Predictions of a model fitted to DFT for known or invented materials (not first-principles results).

(321) La<sub>5</sub>Au<sub>2</sub>Bi surface (I4/mcm, tetragonal)
functional: ML-r2SCAN
vacuum work function: 2.9 eV